Estimates, from a fitted model

For each compound: ML-estimated Debye temperature θ_D [kelvin]; ML-estimated heat of formation [eV/atom]; ML-estimated thermal conductivity [W/(m K)]; ML-estimated mean atomic volume [Å³ per atom]; ML-estimated volume modulus [GPa]
MnVTiZrNb = 311 -0.12 13.1 16.72 135
Ti3Al0.6Ga0.4 = 467 -0.30 7.1 16.70 110
Sr2Cd2As3 = 242 -0.86 1.65 26.3 49.4
Ir0.522C0.058Rh0.36Se2 (#205) = 256 -0.42 3.24 18.71 124
CeGa4Ru = 303 -0.58 14.0 18.17 106
Sn7Ni3 = 265 -0.22 43.5 19.75 97
BiH3 = 147 0.28 4.12 16.32 13.4
Au0.84W0.16 = 174 0.19 20.3 16.51 189
Pr3Zn2P3O14 = 440 -3.07 1.83 12.32 107
SnPb2S4 = 187 -0.49 0.79 25.2 30.3
BaSiHg = 204 -0.46 1.47 29.2 43.3
Sn0.83V0.1085Cr0.0465S2 = 233 -0.55 2.08 23.2 29.9
Zr5Ge2.88Ru0.12 = 361 -0.89 10.9 19.56 123
VGa3 = 436 -0.18 5.4 15.07 111
Na0.54Ag0.06SrO2 = 354 -2.18 1.67 15.08 64
GdTi6Sn6 = 344 -0.52 7.4 20.4 102